formula & space group & system & functional & remark & result \\
\hline
melt-quenched amorphous Ge₀.₅₈S₀.₂₂Se₀.₂ & - & - & ML-r2SCAN with HSE06's shift & a learned potential made the glass; this method failed a lab check & predicted Tauc gap energy ET 0.6 eV \\
triclinic ReTcTe₄ & P-1 & Re_{Te} defect & ML-HSE06 hybrid DFT & further charges may be stable & (0/−) level relative to the valence band maximum 0.5 eV \\
monoclinic Nb₁₆VNiPd₇Rh₇ & C2/m & - & ML-r2SCAN meta-GGA & - & predicted bandgap energy 0.0 eV \\
rhombohedral Hg₂Pt₃O₈ & R-3m & - & ML-r2SCAN meta-GGA & - & predicted bandgap energy 0.8 eV \\
cubic ordered Mg₀.₁₂₅Hg₀.₈₇₅Te & F-43m & V_{Mg}× defect, Mg-rich regime & ML-r2SCAN+rVV10 & - & E_form 3.0 eV \\
Cmcm MgTi2O5(110) on Immm CsS(101) & - & - & ML-r2SCAN+rVV10 with HSE06 band edges & - & band offset VBM(film) − VBM(substrate) -2.6 eV \\
V3B2 on InAlAs2(001) & - & - & ML-r2SCAN with HSE06 band edges & this method failed a lab check & Schottky barrier to the conduction band 0.6 eV \\
orthorhombic RuSi₂ & Cmce & In_{Si} defect & ML-r2SCAN with HSE06 band edges & further charges may be stable & (0/−) level relative to the valence band maximum 0.0 eV \\
monoclinic Ba₃Sn₉Hg₂H₄S₁₄ & C2/m & - & ML-HSE06 hybrid DFT & - & predicted bandgap energy 1.6 eV \\
LaSi₂/AlGaSb₂(001) Schottky junction & - & - & ML-r2SCAN meta-GGA & - & interfacial energy σ -0.1 J/m2 \\
tetragonal DyCo₄In & I4/m & - & ML-r2SCAN meta-GGA & - & Drude plasma frequency calculated with r2SCAN 3.4 eV \\
orthorhombic Ta₃GaB₅ & Amm2 & - & ML-r2SCAN meta-GGA & - & formation enthalpy -0.6 eV per atom \\